Rough figures, taken from calculations and perturbed at random

β-Ga2O3, Ge-on-Ga substitution immediately neighbouring a single Fe atom replacing Ga by approximate HSE06 => complex binding energy with E_F at the conduction band's bottom 0.46 eV
4H-SiC, complex of interstitial C and a C atom at an interstitial site by approximate HSE06 => binding energy when E_F lies at mid-gap 5.06 eV
polar orthorhombic HfO2, Sc_Hf-Sr_Hf complex by approximate HSE06 (remark: the host may rearrange around Sc_Hf–Sr_Hf(+2); the host may rearrange around Sc_Hf(+1); the host may rearrange around Sr_Hf(+2)) => binding energy (Fermi level at the host's own trapped hole's level) 0.19 eV
α-GaN, Ca_Ga-Sc_Ga complex by approximate HSE06 => pair binding energy (Ca_Ga(+1) + Sc_Ga(0) → Ca_Ga–Sc_Ga(+1)) 0.24 eV
monoclinic ZrO2 [P21/c], Ta_Zr-H_i complex by approximate HSE06 => stabilization energy of the pair in Ta_Zr(+1) + H_i(-1) → Ta_Zr–H_i(0) 0.6 eV
α-Al2O3, Zn on Al's site next to Zr on Al's site by approximate HSE06 => binding energy for Zn_Al(-1) + Zr_Al(0) → Zn_Al–Zr_Al(-1) 0.32 eV
h-BN [P63/mmc], substitutional B on the N site adjacent to the B_N substitutional defect by approximate HSE06 => E_B (neutral) 3.17 eV
HfZrO4 [Pc], 1NN complex of substitutional Si on the Hf site with one C atom in place of a host O atom, an ordered alloy by approximate HSE06 => neutral complex dissociation energy 1.73 eV
silicon, complex of Si at an interstitial site and the Bi-on-Si substitution at nearest-neighbour separation by approximate HSE06 => binding energy (positive if they attract) (between neutral defects) 0.63 eV